Crystal  Space group  Theory  Electronic permittivity
Fr2SiO3  Cc  ML-HSE  2.78